Machine-learning estimates for materials that may not exist (not simulated directly).

Formula  Symmetry  Method  Δn(λ → ∞)
Na2MnO2  P-3m1  ML-r2SCAN+U shifted to the HSE06 gap  0.028
BaMg2As2  Fddd  ML-r2SCAN+rVV10 shifted to the HSE06 gap  0.079
AgNiAlF6  P-31c  ML-r2SCAN+U shifted to the HSE06 gap  0.0102
Cs6Ce3I8Br4Cl6  Cm  ML-r2SCAN+rVV10 shifted to the HSE06 gap  0.105
RbNa2CrH6  Pnnm  ML-r2SCAN shifted to the HSE06 gap  0.0100
C10H4Fe2O7S  P-1  ML-r2SCAN+rVV10 shifted to the HSE06 gap  0.159
Fr4MgIn2Se10  Fdd2  ML-r2SCAN+rVV10 shifted to the HSE06 gap  0.175
C18H19N  C2  ML-r2SCAN+rVV10 shifted to the HSE06 gap  0.193
LiPtO(AsO4)  P-1  ML-r2SCAN+U shifted to the HSE06 gap  0.145
Zn2Cd3PbBr3ClO4  C2/m  ML-r2SCAN+rVV10 shifted to the HSE06 gap  0.065
K3Li3As2  R-3m  ML-r2SCAN shifted to the HSE06 gap  0.059
CsRa2Cl5  Immm  ML-r2SCAN+rVV10 shifted to the HSE06 gap  0.0120
Rb2SnPt2S4  Fmmm  ML-r2SCAN+rVV10 shifted to the HSE06 gap  0.227
LiMg2LaSe4  P2/m  ML-r2SCAN+rVV10 shifted to the HSE06 gap  0.069
Li6Tb3Tl6Bi3Se13S2  P2/m  ML-r2SCAN shifted to the HSE06 gap + spin-orbit coupling  0.136
Si16H15BrCl3NO2  P-1  ML-r2SCAN+rVV10 shifted to the HSE06 gap  0.175
Cs4Hg4TeSe3S2  C2/m  ML-r2SCAN+rVV10 shifted to the HSE06 gap  0.30
La2GaAlO6  C2/m  ML-r2SCAN shifted to the HSE06 gap  0.0263
RbLi2(OH)3  P21/m  ML-r2SCAN+rVV10 shifted to the HSE06 gap  0.0160
Al2WO6  Pbcn  ML-r2SCAN+U shifted to the HSE06 gap  0.081
Rb2CoI3Cl  Amm2  ML-r2SCAN+rVV10 shifted to the HSE06 gap  0.048
Na7CuRu2PbBr2Cl8  P-1  ML-r2SCAN+rVV10 shifted to the HSE06 gap  0.205
La6Ti2O6S7  P21/m  ML-r2SCAN shifted to the HSE06 gap  0.103
AgIn5Se8  P63/m  ML-r2SCAN shifted to the HSE06 gap  0.036